Machine-learning estimates, not calculations

Task: estimate the ML-estimated r2SCAN+rVV10 result for a trigonal Ti6O(10-10)/hexagonal AlN(10-10) junction (remark: this method failed a lab check: work of separation).
Answer: work of separation 3.07 J/m²

Q: What does ML-estimated r2SCAN+rVV10 give for a tetragonal CoPt(100)/orthorhombic Gd3GaO6(110) junction (remark: this method failed a lab check: work of separation)?
A: The work of separation is 1.74 J/m².

Q: What does ML-estimated r2SCAN+rVV10 give for a rhombohedral CuRhO2(10-14)/cubic Ca3PN(110) junction?
A: The work of separation is 2.05 J/m².

Task: estimate the ML-estimated r2SCAN+rVV10 result for a cubic KMgF3(100)/tetragonal SrO2(001) junction.
Answer: work of separation 0.45 J/m²

Task: estimate the ML-estimated r2SCAN+rVV10 result for a cubic ScPt(110)/orthorhombic Sr2Nb2O7(010) junction (remark: this method failed a lab check: work of separation).
Answer: work of separation 1.52 J/m²

Q: What does ML-estimated r2SCAN+rVV10 give for a tetragonal ThOS(001)/tetragonal ZnGeAs2(100) junction?
A: The work of separation is 0.76 J/m².

Q: What does ML-estimated r2SCAN+rVV10 give for P63/mmc Co(10-10) on Fm-3m Au(110)?
A: The work of separation is 3.34 J/m².

Task: estimate the ML-estimated r2SCAN+rVV10 result for a tetragonal Pt3Ge(112)/hexagonal NbAu2(10-10) junction.
Answer: work of separation 4.66 J/m²

Q: What does ML-estimated r2SCAN+rVV10 give for a cubic TbMg(110)/tetragonal Cr5B3(001) junction?
A: The work of separation is 3.55 J/m².

Task: estimate the ML-estimated r2SCAN+rVV10 result for Fm-3m Fe3Al(100) on I-42m Cu2HgGeS4(001) (remark: this method failed a lab check: work of separation).
Answer: work of separation 2.84 J/m²

Task: estimate the ML-estimated r2SCAN+rVV10 result for P42/mnm MgH2(100) on P42/mnm ZnF2(100).
Answer: work of separation 2.18 J/m²

Task: estimate the ML-estimated r2SCAN+rVV10 result for Pnma CuSbS2(001) on P4/nmm PbClF(001).
Answer: work of separation 0.25 J/m²

Q: What does ML-estimated r2SCAN+rVV10 give for a hexagonal Nb3Se4(10-10)/hexagonal Nb3S4(10-10) junction?
A: The work of separation is 2.17 J/m².

Task: estimate the ML-estimated r2SCAN+rVV10 result for a hexagonal NbB2(10-11)/hexagonal MoTe2(0001) junction (remark: this method failed a lab check: work of separation).
Answer: work of separation 0.57 J/m²

Task: estimate the ML-estimated r2SCAN+rVV10 result for a tetragonal IrO2(110)/cubic NdS(100) junction.
Answer: work of separation 3.11 J/m²

Task: estimate the ML-estimated r2SCAN+rVV10 result for a hexagonal K3Bi(0001)/cubic K2Se(111) junction.
Answer: work of separation 0.35 J/m²